Estimates for ideal, clean interfaces

hexagonal Mg(10-10) with a cubic Ag(111) overlayer / surrogate r2SCAN+rVV10 / work of separation (WoS): 1.79 J m-2
Fm-3m Ni(110) on Fm-3m YH2(110) / surrogate r2SCAN+rVV10 / work of separation (WoS): 2.68 J m-2
orthorhombic YGe(001) with a cubic Ag(111) overlayer / surrogate r2SCAN+rVV10 / work of separation (WoS): 1.65 J m-2
P42/mnm MgF2(100) on F-43m BP(100) / surrogate r2SCAN+rVV10 / work of separation (WoS): 0.41 J m-2
Ir(111)/B-terminated MgB2(0001) (aluminium diboride structure) interface / surrogate r2SCAN+rVV10 (remark: this method has passed no lab check, and failed one on pairs that react) / interfacial cleavage energy: 4.92 J m-2
Pm-3m TmIn3(100) on Im-3m V(100) / surrogate r2SCAN+rVV10 / work of separation (WoS): 3.18 J m-2
K(110)/Re-terminated ReB2(0001) (rhenium diboride structure) interface / surrogate r2SCAN+rVV10 (remark: this method has passed no lab check, and failed one on pairs that react) / interfacial cleavage energy: 1.1 J m-2
hexagonal ZnO(10-10) with a tetragonal Zr2Si(101) overlayer / surrogate r2SCAN+rVV10 (remark: this method failed a lab check: work of separation) / work of separation (WoS): 2.49 J m-2